# Output of a DFT surrogate for known or invented materials (not simulated directly)

Calculations on monoclinic Hg2CsCl5 (space group P21/m) with ML-r²SCAN+rVV10 yield a CBM effective mass of 0.57 m₀.